Predictions of a model fitted to DFT for known or invented materials (not calculations).

According to ML-DFT (r2SCAN), Ho2Ir3Sn5 [Cmc21] has a plasma energy ħω_p of 3.12 eV.